# Neural-network predictions for real and hypothetical materials (not simulated directly)

- Hg0.625Mg0.375S/In0.625Al0.375As on In0.8125Al0.1875P(001): ML-HSE06 + SOC (remark: this method failed a lab check) valence band lineup (Hg0.625Mg0.375S measured from In0.625Al0.375As) -1.00 eV
- In5Pb (Cmmm), In–Pb exchange defect, charge: 0: ML-r²SCAN E_f (close antisite pair) -0.01 eV
- Hf3TiSn2C2 (P3m1): ML-r²SCAN enthalpy of formation -0.82 eV per atom
- In0.25Ga0.75As/Al0.9375Ga0.0625Sb on InP(001): ML-HSE06 + SOC (remark: this method failed a lab check) conduction band lineup (Al0.9375Ga0.0625Sb measured from In0.25Ga0.75As) 0.78 eV
- Co2CuGe (I4/mmm): ML-r²SCAN estimated band gap 0.00 eV
- amorphous Si42Sb34Te24: an ML model of a learned potential mass density 4.82 g cm⁻³
- amorphous Y2O3-doped SiO2 (16.3 mol% Y2O3): ML-r²SCAN (remark: a learned potential made the glass) E_form -3.15 eV per atom
- P2S3 (P-1), Sn at the P position: ML-DD-RSH-CAM (remark: further charges may be stable) acceptor ionization energy (0/-1) 1.41 eV
- Si4(CO3)N6·H2O (P2_1/m): ML-r2SCAN+rVV10 enthalpy of formation -1.45 eV per atom
- AlAs(110) with a CuMnAs(001) overlayer: ML-r2SCAN+rVV10 with HSE06 band edges (remark: this method failed a lab check) ΦBn 0.88 eV
- Ga0.75In0.25As–In0.9375Ga0.0625P0.9375Sb0.0625 heterointerface, strained to AlAs0.6875P0.3125 (001): ML-HSE06 + SOC (remark: this method failed a lab check) conduction band lineup (In0.9375Ga0.0625P0.9375Sb0.0625 measured from In0.25Ga0.75As) 0.02 eV
- Sr3BiAs3 (P213), (110) surface: ML-r2SCAN+rVV10 surface energy 0.77 J/m^2
- NaS2 (Pbca): ML-GW (G0W0@HSE06) estimated band gap 3.84 eV
- Cs2MgMnF6 (P21/c), (010) surface: ML-r2SCAN+U surface energy 0.44 J/m^2
- Sr2MoO5 (P1): ML-r²SCAN electronic contribution to the dielectric constant 3.37
- CoSi2(111) covered by Ru(0001): ML-r2SCAN+rVV10 (remark: this method failed a lab check) reversible work per unit area to separate the interface into two free surfaces 4.46 J/m^2